Neural-network predictions for known or invented materials:

formula & space group & functional & remark & predicted band-gap energy [eV] \\
\hline
SrZn3Sb3 & R-3 & ML-DFT-HSE06 & - & 0.00 \\
Ca6Ga2S & R-3 & ML-DFT-HSE06 & - & 0.00 \\
Na5GaS4 & Pm & ML-DFT-HSE06 & - & 3.33 \\
RbLiScHfO3N & Pmma & ML-DFT-HSE06 & - & 3.58 \\
Cs2Li2Dy4GeO10 & Cmce & ML-DFT-HSE06 & 4f levels left out & 5.24 \\
ZnIn2SiAs4 & I-4 & ML-DFT-HSE06 & - & 1.16 \\
Sr6V2N & P21/c & ML-DFT-HSE06 & - & 0.00 \\
La2CrRuO6 & P21/c & ML-DFT-HSE06 & - & 1.73 \\
ScY(BO3)2 & R-3 & ML-DFT-HSE06 & - & 6.54 \\
ZnCdHg2Se4 & P1 & ML-DFT-HSE06 & - & 0.87 \\
Be5Te4S & P3m1 & ML-DFT-HSE06 & - & 2.17 \\
Cs7Gd7Cd8Ag2S23 & P-1 & ML-HSE06+D3 & - & 3.00 \\
RbKMgCl4 & Pnma & ML-DD-r2SCANH with spin-orbit coupling & - & 8.90 \\
GdCrOS2 & C2/m & ML-DFT-HSE06 & - & 1.42 \\
Co4Sc3Cr2Mn3O16 & P2 & ML-DFT-HSE06 & - & 2.51 \\
GaCrO3 & P21/m & ML-DFT-HSE06 & - & 4.40 \\